Surrogate-model predictions

| Crystal | Functional | Remark | Work of separation [J/m²] |
|---|---|---|---|
| CuAu(101) on TiO2(001) (brookite structure) | ML-r²SCAN+rVV10 | this method failed a lab check: a work of adhesion's change between two substrates | 0.81 |
| P6_3/mmc Be(0001) on P2_12_12 As2SO6(001) | ML-r²SCAN+rVV10 | this method failed a lab check: work of separation | 0.5 |
| P6_3/mmc Sr(10-10) on Pm-3m Ni3Ge(100) | ML-r²SCAN+rVV10 | - | 2.56 |
| Fm-3m Ag(110) on Pnma Pd3B(001) | ML-r²SCAN+rVV10 | - | 2.25 |
| Pnma Ca2Ge(100) on Pbcn AlTaO4(010) | ML-r²SCAN+rVV10 | - | 1.43 |
| P4/nmm AgLaOS(102) on Fm-3m SrS(100) | ML-r²SCAN+rVV10 | - | 0.64 |
| Fm-3m ZrB12(111) on P6_3/mmc ZrNi3(0001) | ML-r²SCAN+rVV10 | - | 5.49 |
| Fd-3m NdMg2(100) on Fm-3m HfN(100) | ML-r²SCAN+rVV10 | - | 1.9 |
| Be(0001)/Si3N4(10−10) (β-silicon nitride type) interface | ML-r²SCAN+rVV10 | this method failed its lab check | 2.07 |
| P42/nmc ZrO2(001) on P42/mnm MgTa2O6(101) | ML-r²SCAN+rVV10 | - | 1.54 |
| P3_121 Se(10-10) on Pnma PbCl2(001) | ML-r²SCAN+rVV10 | - | 0.24 |
| Fm-3m Al(100) on R-3m NaRhO2(10-14) | ML-r²SCAN+rVV10 | this method failed a lab check: work of separation | 2.24 |
| P-3m1 SnS2(0001) on C2/c BiVO4(110) | ML-r²SCAN+rVV10 | - | 0.25 |
| Fd-3m NdPt2(110) on P-3m1 Ti2O(01-11) | ML-r²SCAN+rVV10 | - | 3.11 |
| I4_1md TaP(001) on R-3m PdCoO2(01-15) | ML-r²SCAN+rVV10 | - | 4.19 |
| P-3m1 Ag2F(01-11) on I-42d SiO2(100) | ML-r²SCAN+rVV10 | this method failed a lab check: work of separation | 1.59 |
| Pm-3m VRh3(100) on P2_1/c Pd7Se2(001) | ML-r²SCAN+rVV10 | - | 4.03 |
| P4_2/mnm MoO2(101) on P2_1 Te2O5(001) | ML-r²SCAN+rVV10 | this method failed a lab check: work of separation | 1.65 |
| Fm-3m Cu(111) on P-3m1 Ge2Sb2Te5(0001) | ML-r²SCAN+rVV10 | this method failed a lab check: work of separation | 1.07 |
| P4/nmm LaCuOS(101) on P63/mmc CaIn2P2(10-12) | ML-r²SCAN+rVV10 | - | 1.54 |
| P-3m1 BaMg2As2(10-11) on F-43m SiC(100) | ML-r²SCAN+rVV10 | - | 2.06 |
| P4_2/mnm MoO2(101) on Pmmn TaNi3(100) | ML-r²SCAN+rVV10 | - | 3.11 |
| Pm-3n W(110) on Pnma Ni2Si(001) | ML-r²SCAN+rVV10 | - | 5.55 |
| R-3m Y2C(0001) on I4_1/a BaWO4(101) | ML-r²SCAN+rVV10 | this method failed a lab check: work of separation | 0.85 |